Approximate values: calculated results with some random noise added.

Estimated unrelaxed work of adhesion for the lead(100)/1L palladium diselenide junction (approximate r2SCAN+rVV10): 0.9 J/m^2.
Applied to R3m MoS2(0001) on P-4m2 Si3Ge(112) [diamond structure (110)], approximate r2SCAN+rVV10 gives the interfacial work of separation as about 0.19 J/m^2.
The predicted interfacial work of separation for trigonal silica(101̄0) on top of gallium phosphide (110), using approximate r2SCAN+rVV10, is about 1.49 J/m^2.
What does approximate DFT-r2SCAN give for the E_seg (relative to bulk In₀.₅Ga₀.₅P) of oxygen substituted for arsenic or phosphorus at the interface between In₀.₅Ga₀.₅P and the GaAs(001) substrate (0.78×10¹⁴/cm²)? 0.0 eV.
Our approximate DFT-r2SCAN estimate of the (+2/−2) charge transition level above the VBM for C on O's site next to Ti on Hf's site in HfZrO4 (Pc, an ordered alloy) is about 2.44 eV.
For nitrogen incorporated on the oxygen sublattice neighboring aluminum incorporated on the silicon sublattice in zircon (ZrSiO₄), we find the approximate DFT-HSE06 complex binding energy (isolated defects minus complex) for neutral defects to be 0.84 eV.
The energy barrier for migration along [0 0 1] for indium hopping between interstitial positions in GeO₂ (P3₁21, α-quartz, +3 charge state), according to approximate DFT-r2SCAN, is about 0.6 eV.
We consider vacancy-assisted diffusion of substitutional arsenic on nitrogen sites in BN (P6₃/mmc, hexagonal, +1 charge state), for which the approximate DFT-r2SCAN energy at the top of the highest solute-atom jump is 3.46 eV.
Density functional theory with approximate DFT-HSE06 puts the complex binding energy (isolated defects minus complex) for neutral defects for an oxygen-site vacancy neighboring magnesium incorporated on the titanium sublattice in anatase TiO₂ at about 5.3 eV.
In approximate DFT-HSE06, the complex binding energy (isolated defects minus complex) for neutral defects associated with an oxygen-site vacancy neighboring nitrogen incorporated on the oxygen sublattice in α-quartz SiO₂ (remark: N_O–v_O(0) has rearranged away from the named sites) is 1.7 eV.
According to approximate DFT-r2SCAN, the energy at the top of the highest solute-atom jump for vacancy-assisted diffusion of substitutional zinc on nickel sites in Ni (Fm3̄m, fcc) equals about 1.24 eV.
Question: For boron substituted for gallium or indium at the interface between In₀.₅Ga₀.₅As and the InP(001) substrate (1.43×10¹⁴/cm²), what is the shift in band alignment of In₀.₅Ga₀.₅As with respect to InP in approximate DFT-HSE06? Answer: 0.01 eV.
Turning to vacancy-assisted diffusion of substitutional nitrogen on arsenic sites in GaAs (F4̄3m, zinc-blende, +1 charge state), the approximate DFT-r2SCAN barrier to long-range migration in three dimensions amounts to 3.00 eV.
Property: metastable (0/−1) charge transition level above the VBM; system: a native oxygen interstitial neighboring a native oxygen interstitial in hexagonal La₂O₃ (P3̄m1); approximate DFT-HSE06 value: 2.4 eV.
